None of the values below was calculated or measured; each is a machine-learned estimate of what the named method would yield. Some random noise has been added.

Going by ML-DFT (r2SCAN), the work of separation (relaxed separated slabs minus the joined interface, per unit area, with the impurity on its preferred side) for W (110) on S-terminated Ti2SC (0001) with 5.7 atoms/nm² of H trapped beneath the film (remark: not checked against measurements) should be about 1.5 J/m².
For a nickel dopant on a silicon site next to a sulfur dopant on a silicon site in zinc blende SiGe (#216, alloy in an ordered configuration), the complex binding energy (isolated defects minus complex) for neutral defects expected from ML-hybrid DFT (HSE06) is about 1.3 eV.
Checked the ML-DFT (r2SCAN) relaxed work of separation for the Mo (110)/PtSi (111) interface with Cl at a dose of 9.0e14 cm^-2 (remark: not checked against measurements) and got about 0.0 J/m².
For reference, the ML-DFT (r2SCAN) minimum segregation energy (interface minus semiconductor interior, at the most favourable site) for the Zr2Si/Ge (111) interface with the Au interstitial (remark: an idealized interface) is -2.8 eV.
For Au on Si's site next to Cd on Ge's site in zinc-blende SiGe (F-43m, an ordered alloy), we find the ML-hybrid DFT (HSE06) binding energy (positive if they attract) (between neutral defects) to be 0.8 eV.
We consider Rh (111) on YF3 (010) with O at a dose of 9.9e14 cm^-2 where the two meet (remark: this method failed a lab check: a work of adhesion's change between two substrates), for which the ML-r²SCAN+rVV10 relaxed separation work (lower of the values for leaving the impurity on the film or on the substrate) is about 0.4 J/m².
[ML-hybrid DFT (HSE06)] The complex binding energy (neutral defects, energy cost of separating the pair) for the Al(i)-F(Ge) complex in zinc blende Si0.5Ge0.5 (F-43m, an ordered alloy) is about 4.6 eV.
For an overlayer of Cd (0001) on LiNbO3 (11-20) with Al at a coverage of 1 ML at the buried interface (remark: not checked against measurements), the interfacial work of separation (both surfaces relaxed, impurity retained by the one that binds it more strongly) expected from ML-DFT (r2SCAN) is 0.79 J/m².
ML-hybrid DFT (HSE06) predicts the binding energy E<sub>b</sub> (isolated defects minus complex) for neutral pair from neutral constituents for the manganese interstitial adjacent to a vacant cadmium site in zincblende cadmium telluride (F-43m) to be about 3.47 eV.
The entry for the TiAl (101)/polar orthorhombic hafnia-type HfO2 (210) interface with H at a coverage of 0.19 ML (remark: this method failed a lab check: a work of adhesion's change between two substrates) records the ML-r²SCAN+rVV10 relaxed separation work as about 1.76 J/m².
If ML-hybrid DFT (HSE06) is used for a substitutional Ge impurity at the Si site next to a substitutional O impurity at the N site (Ge_Si–O_N) in β-Si₃N₄, the resulting binding energy of the complex (neutral defects, > 0 is attractive) is 1.11 eV.
Using ML-hybrid DFT (HSE06), we find that the binding energy Eb (neutral pair from neutral constituents, isolated defects minus complex) for a Si dopant on a La site paired with a Li interstitial defect (Si_La–Liᵢ) in A-La₂O₃ is about -0.2 eV.
